| Crystal | Space group | Theory | Remark | Result |
|---|---|---|---|---|
| amorphous scandium niobium hafnium oxide (Nb/(Sc+Nb+Hf) = 0.33, Hf/(Sc+Nb+Hf) = 0.29) | - | ML-r²SCAN with HSE06's shift | a learned potential made the glass; this method failed a lab check | predicted Tauc gap energy E_T 4.4 eV |
| orthorhombic Hf6Se2S3 | Immm, no. 71 | ML-r2SCAN meta-GGA | - | ω_p 3.1 eV |
| α-In2Se3 monolayer (tetrahedral In down) supported on HfTe2 | - | ML-r²SCAN+rVV10 with HSE06 band edges | this method failed a lab check | Schottky barrier to the conduction band 0.9 eV |
| orthorhombic CuCoRhS4 | Imma, no. 74 | ML-r2SCAN meta-GGA | - | predicted energy band gap 0.0 eV |